Estimated by a model fitted to DFT

* wurtzite ZnO [P63mc], F on O's site next to Zr on Zn's site: ML-estimated DFT-HSE06 (remark: shallow levels aren't counted) trap level Et − Ev (+3/+1) 2.31 eV
* o-hafnium dioxide [Pca21, no. 29], Ta dopant on a Hf site next to a W dopant on a Hf site: ML-DFT-HSE06 (remark: shallow levels aren't counted) trap level Et − Ev (0/-1) 4.73 eV
* θ-aluminium oxide, Mg dopant on an Al site next to interstitial Cu: estimated DFT-HSE06 (remark: shallow levels aren't counted) trap level Et − Ev (+2/+1) 0.76 eV
* diamond cubic Si [Fd-3m], interstitial Cl next to interstitial Na: estimated DFT-HSE06 (remark: shallow levels aren't counted) trap level Et − Ev (+1/0) 0.86 eV